Mg2InPd [P4/mmm, No. 123] by ML-DFT (r2SCAN) → density of states at the Fermi level 0.299 per eV per atom
Zr8TiNb [Imma, No. 74] by ML-DFT (r2SCAN) → density of states at the Fermi level 1.36 per eV per atom
Hf3TaZn4Cu4Rh3 [P4/mmm] by ML-DFT (r2SCAN) → density of states at the Fermi level 0.450 per eV per atom
Ca4Hf5Ta2In2Si2 [P4mm, No. 99] by ML-DFT (r2SCAN) → density of states at the Fermi level 0.493 per eV per atom
TiNiZn6 [Cmm2, No. 35] by ML-DFT (r2SCAN) → density of states at the Fermi level 0.345 per eV per atom
Ni3InSnSe2 [R-3m, No. 166] by ML-DFT (r2SCAN) → density of states at the Fermi level 0.508 per eV per atom
CaFeCr2N4 [Pc, No. 7] by ML-DFT (r2SCAN) → density of states at the Fermi level 0.170 per eV per atom
Ba3Y3ScSe8 [R-3m, No. 166] by ML-r2SCAN+rVV10 → density of states at the Fermi level 0.286 per eV per atom
Ti2NbB2 [Immm, No. 71] by ML-DFT (r2SCAN) → density of states at the Fermi level 0.630 per eV per atom
RuGeIrO6 [P-31c] by ML-DFT (r2SCAN) → density of states at the Fermi level 0.290 per eV per atom
Ba3Pd3Ga [C2/m] by ML-DFT (r2SCAN) → density of states at the Fermi level 0.496 per eV per atom
BaLa5Zn6 [Cmmm, No. 65] by ML-DFT (r2SCAN) → density of states at the Fermi level 0.88 per eV per atom